TcZr on amorphous HfO2
functional: ML-r²SCAN
remark: a learned potential made the glass; this method failed a lab check
effective work function of the metal on the dielectric: 3.6 eV